Surrogate-model predictions

ML-r2SCAN+rVV10 predicts that the Co2Si (001)/PdHg (101) interface has an ideal work of separation of 2.78 J/m². ML-r2SCAN+rVV10 predicts that the Nb3S4 (10-10)/Pb2O3 (10-1) interface (remark: this method failed a lab check: work of separation) has an ideal work of separation of 2.75 J/m². ML-r2SCAN+rVV10 predicts that the Li (100)/Ba2NF (10-14) interface (remark: this method failed a lab check: work of separation) has an ideal work of separation of 0.72 J/m². ML-r2SCAN+rVV10 gives the ZrB2 (10-11)/K2S (110) interface (remark: this method failed a lab check: work of separation) an ideal work of separation of 0.89 J/m². ML-r2SCAN+rVV10 gives the cubic GeTe (100)/BaHfN2 (001) interface an ideal work of separation of 0.71 J/m². ML-r2SCAN+rVV10 predicts that the TaGe2 (10-10)/HoRh (100) interface has an ideal work of separation of 3.91 J/m². ML-r2SCAN+rVV10 predicts that Fm-3m Cu(110) on Fd-3m Ca2Nb2O7(110) (remark: this method failed a lab check: work of separation) has an ideal work of separation of 0.95 J/m². ML-r2SCAN+rVV10 gives R-3m LiRhO2(10-14) on P63/mmc CaIn2P2(0001) an ideal work of separation of 1.76 J/m². ML-r2SCAN+rVV10 predicts that P21/m TaSe3(001) on P-3m1 SrZn2P2(0001) (remark: this method failed a lab check: work of separation) has an ideal work of separation of 0.51 J/m². ML-r2SCAN+rVV10 predicts that the MoSi2 (001)/Rb2TeCl6 (100) interface (remark: this method failed a lab check: work of separation) has an ideal work of separation of 0.41 J/m². ML-r2SCAN+rVV10 predicts that the Ta2GaC (0001)/PbI2 (0001) interface (remark: this method failed a lab check: work of separation) has an ideal work of separation of 0.7 J/m². ML-r2SCAN+rVV10 gives P4/mmm TiAl(110) on Cmcm NiB(111) an ideal work of separation of 3.56 J/m². ML-r2SCAN+rVV10 predicts that the Pd (110)/CuAu3 (100) interface has an ideal work of separation of 3.41 J/m². ML-r2SCAN+rVV10 predicts that an In (101) coating on Sn-terminated 211 MAX-structured Zr2SnC (0001) (remark: this method has passed no lab check, and failed one on pairs that react) has an ideal work of separation of 1.42 J/m². ML-r2SCAN+rVV10 gives the cubic CdSe (110)/PbS (110) interface an ideal work of separation of 0.87 J/m². ML-r2SCAN+rVV10 predicts that Fm-3m Pt(111) on I41/amd TiO2(101) (remark: this method failed a lab check: work of separation) has an ideal work of separation of 0.92 J/m². ML-r2SCAN+rVV10 predicts that Fm-3m Rh(110) on R-3m BaNiF6(10-10) (remark: this method failed a lab check: work of separation) has an ideal work of separation of 1.37 J/m². ML-r2SCAN+rVV10 predicts that the monoclinic MoO2 (010)/BaMoO3 (110) interface has an ideal work of separation of 1.69 J/m². ML-r2SCAN+rVV10 predicts that Ag(111) on ZrO2(100) (polar orthorhombic hafnia structure) (remark: this method failed a lab check: a work of adhesion's change between two substrates) has an ideal work of separation of 0.73 J/m². ML-r2SCAN+rVV10 gives a Li (110) coating on ZrO2 (001) (baddeleyite type) (remark: this method failed a lab check: a work of adhesion's change between two substrates) an ideal work of separation of 1.47 J/m². ML-r2SCAN+rVV10 gives the FeCo (110)/YPt2 (110) interface an ideal work of separation of 3.38 J/m². ML-r2SCAN+rVV10 predicts that a Mg (0001) coating on rutile-structured SnO2 (101) (remark: this method failed a lab check: a work of adhesion's change between two substrates) has an ideal work of separation of 5.17 J/m². ML-r2SCAN+rVV10 gives the TiH2 (101)/Y3Ge5 (011) interface an ideal work of separation of 1.64 J/m². ML-r2SCAN+rVV10 predicts that the Sr2ZnN2 (001)/Mg3Sb2 (0001) interface has an ideal work of separation of 1.45 J/m². ML-r2SCAN+rVV10 predicts that the PmPo (100)/Ta (100) interface has an ideal work of separation of 2.44 J/m². ML-r2SCAN+rVV10 gives Fm-3m Co(100) on Fdd2 Y3Ge5(011) an ideal work of separation of 3.36 J/m². ML-r2SCAN+rVV10 predicts that Re(0001) on NbSi2(11−21) (C40 structure) (remark: this method has passed no lab check, and failed one on pairs that react) has an ideal work of separation of 4.77 J/m². ML-r2SCAN+rVV10 gives the TaC (100)/hexagonal C (0001) interface an ideal work of separation of 0.63 J/m². ML-r2SCAN+rVV10 predicts that the YGe3 (010)/Y2BiO2 (001) interface has an ideal work of separation of 3.15 J/m². ML-r2SCAN+rVV10 predicts that the Rb2HgO2 (001)/BaO2 (001) interface has an ideal work of separation of 0.24 J/m². ML-r2SCAN+rVV10 gives Pnma Fe3C(010) on I4/mmm WSi2(110) an ideal work of separation of 4.31 J/m². ML-r2SCAN+rVV10 gives the Ni (100)/ZnSb (100) interface (remark: this method failed a lab check: work of separation) an ideal work of separation of 2.81 J/m².